Surrogate-model predictions

1. Im-3m Fe(100) on Pm-3n Mo3Ga(100): ML-r2SCAN+rVV10 work of separation 4.3 J/m²
2. Ba3MgNb2O9(11-20) (P-3m1)/B(11-20) (R-3m): ML-r2SCAN+rVV10 work of separation 1.9 J/m²
3. TiW(110) (Fd-3m) [bcc (110)]/InTaO4(110) (P2/c): ML-r2SCAN+rVV10 (remark: this method failed a lab check: work of separation) work of separation 2.6 J/m²
4. La2O2S(0001) (P-3m1)/La2O3(01-11) (P-3m1): ML-r2SCAN+rVV10 work of separation 1.4 J/m²
5. NdCd(100) (Pm-3m)/MgTe(10-10) (P63mc): ML-r2SCAN+rVV10 (remark: this method failed a lab check: work of separation) work of separation 1.1 J/m²
6. MoB(001) (I41/amd)/Mg(0001) (P63/mmc): ML-r2SCAN+rVV10 work of separation 2.5 J/m²
7. ScGe(001) (Cmcm)/ZrB12(110) (Fm-3m): ML-r2SCAN+rVV10 work of separation 2.9 J/m²
8. CuGaSe2(110) (I-42d)/RbLaO2(10-14) (R-3m): ML-r2SCAN+rVV10 work of separation 0.4 J/m²
9. Fm-3m Ir2P(111) on I-42d CdGeAs2(110): ML-r2SCAN+rVV10 (remark: this method failed a lab check: work of separation) work of separation 2.2 J/m²
10. BaTiF6(01-12) (R-3m)/SrF2(110) (Fm-3m): ML-r2SCAN+rVV10 work of separation 0.6 J/m²
11. Os(0001) (P63/mmc)/SrPd5(0001) (P6/mmm): ML-r2SCAN+rVV10 work of separation 4.5 J/m²
12. Ti3AlC2(0001) (P63/mmc)/B6P(0001) (R-3m): ML-r2SCAN+rVV10 (remark: this method failed a lab check: work of separation) work of separation 5.8 J/m²
13. Ti(10-10) (P63/mmc)/YSi2(10-10) (P6/mmm): ML-r2SCAN+rVV10 work of separation 3.5 J/m²
14. TiSb2(101) (I4/mcm)/Ru5Si3(010) (Pbam): ML-r2SCAN+rVV10 work of separation 2.9 J/m²
15. NdMg2(111) (Fd-3m)/Hf2Ge(112) (I4/mcm): ML-r2SCAN+rVV10 work of separation 2.6 J/m²
16. YPt2(111) (Fd-3m)/Ca(100) (Fm-3m): ML-r2SCAN+rVV10 work of separation 2.5 J/m²
17. P-4m2 Si3Ge(110) [diamond structure (100)] on I41/a CaZnF4(001): ML-r2SCAN+rVV10 work of separation 1.2 J/m²
18. Fe3Si(110) (Fm-3m)/ZnGeP2(110) (I-42d): ML-r2SCAN+rVV10 (remark: this method failed a lab check: work of separation) work of separation 2.4 J/m²
19. SrMoO4(001) covered by Fe(110): ML-r2SCAN+rVV10 (remark: this method failed a lab check: a work of adhesion's change between two substrates) work of separation 1.2 J/m²
20. YB12(111) (Fm-3m)/BN(111)B (F-43m): ML-r2SCAN+rVV10 (remark: this method failed a lab check: work of separation) work of separation 4.5 J/m²
21. Ba3As2O8(01-12) (R-3m)/Sb2Se3(100) (Pnma): ML-r2SCAN+rVV10 work of separation 0.4 J/m²
22. CoSn(0001) (P6/mmm)/TiB(001) (Pnma): ML-r2SCAN+rVV10 work of separation 4.5 J/m²
23. Ta5B6(111) (Cmmm)/PtSi(011) (Pnma): ML-r2SCAN+rVV10 work of separation 3.1 J/m²
24. Li3PO4(110) covered by Mg(0001): ML-r2SCAN+rVV10 (remark: this method failed a lab check: a work of adhesion's change between two substrates) work of separation 0.4 J/m²
25. SrGa4(112) (I4/mmm)/NiAl(110) (Pm-3m): ML-r2SCAN+rVV10 work of separation 1.8 J/m²
26. ZnGa2O4(100) (Fd-3m)/InGaP2(100) (P-4m2) [zincblende (110)]: ML-r2SCAN+rVV10 work of separation 1.9 J/m²
27. Fm-3m TaN(100) on Im-3m K(110): ML-r2SCAN+rVV10 work of separation 0.5 J/m²
28. CoAsS(010) (Pca21)/Ca3Ti2O7(100) (Cmc21): ML-r2SCAN+rVV10 work of separation 0.7 J/m²
29. BiOBr(001) (P4/nmm)/AgBr(100) (Fm-3m): ML-r2SCAN+rVV10 work of separation 0.5 J/m²
30. C2/m NbAs2(001) on Ia-3 La2O3(110): ML-r2SCAN+rVV10 (remark: this method failed a lab check: work of separation) work of separation 1.3 J/m²
31. P63/mmc AgAlO2(10-10) on F-43m AlSb(110): ML-r2SCAN+rVV10 work of separation 1.3 J/m²
32. TlBiS2(10-14) (R-3m)/CsAu(100) (Pm-3m): ML-r2SCAN+rVV10 work of separation 0.6 J/m²